Surrogate-model predictions

At the estimated r2SCAN+rVV10 level, tetragonal Ti5Si4(001) grown on cubic YPtSb(110) (remark: this method failed a lab check: work of separation) shows a work per unit area to separate the interface into two free surfaces of 2.3 J m-2. According to estimated r2SCAN+rVV10, tetragonal Sn(110) grown on hexagonal Sr(10-11) has a work per unit area to separate the interface into two free surfaces of 1.8 J m-2. At the estimated r2SCAN+rVV10 level, I4/mcm Ni2B(101) on Immm Nb3B4(001) shows a work per unit area to separate the interface into two free surfaces of 5.1 J m-2. At the estimated r2SCAN+rVV10 level, Pnma Ni3B(001) on I41/amd TbVO4(110) (remark: this method failed a lab check: work of separation) shows a work per unit area to separate the interface into two free surfaces of 1.6 J m-2. At the estimated r2SCAN+rVV10 level, hexagonal Cr2AlC(0001) grown on tetragonal HfSiS(001) shows a work per unit area to separate the interface into two free surfaces of 2.5 J m-2. According to estimated r2SCAN+rVV10, cubic FeCo(110) grown on rhombohedral CaGa2As2(11-20) (remark: this method failed a lab check: work of separation) has a work per unit area to separate the interface into two free surfaces of 2.4 J m-2. At the estimated r2SCAN+rVV10 level, cubic CuAu3(100) grown on cubic PtSn2(111) shows a work per unit area to separate the interface into two free surfaces of 2 J m-2. At the estimated r2SCAN+rVV10 level, Fm-3m CoSi2(110) on Fdd2 Ag2O3(110) (remark: this method failed a lab check: work of separation) shows a work per unit area to separate the interface into two free surfaces of 4.9 J m-2. At the estimated r2SCAN+rVV10 level, cubic Fe(100) grown on cubic KCl(110) (remark: this method failed a lab check: work of separation) shows a work per unit area to separate the interface into two free surfaces of 0.4 J m-2. According to estimated r2SCAN+rVV10, P63/mmc AuSn(10-10) on R-3m GeSb2Te4(0001) (remark: this method failed a lab check: work of separation) has a work per unit area to separate the interface into two free surfaces of 0.5 J m-2. At the estimated r2SCAN+rVV10 level, cubic V(110) grown on tetragonal HfSiO4(100) (remark: this method failed a lab check: work of separation) shows a work per unit area to separate the interface into two free surfaces of 1.7 J m-2. According to estimated r2SCAN+rVV10, I4/m Ti5Te4(110) on I4/mmm SrGa4(103) has a work per unit area to separate the interface into two free surfaces of 0.9 J m-2. At the estimated r2SCAN+rVV10 level, Pnma SrRuO3(010) on I-42d ZnGeAs2(100) (remark: this method failed a lab check: work of separation) shows a work per unit area to separate the interface into two free surfaces of 2.1 J m-2. At the estimated r2SCAN+rVV10 level, orthorhombic PtSi(100) grown on orthorhombic PbZrO3(011) (remark: this method failed a lab check: work of separation) shows a work per unit area to separate the interface into two free surfaces of 2.1 J m-2. According to estimated r2SCAN+rVV10, the Ag(111)/rock salt-structured ZrC(001) interface (remark: this method has passed no lab check, and failed one on pairs that react) has a reversible work per unit area to separate the interface into two free surfaces of 1.6 J m-2. At the estimated r2SCAN+rVV10 level, orthorhombic LaOS(110) grown on orthorhombic CaBr2(100) shows a work per unit area to separate the interface into two free surfaces of 0.6 J m-2.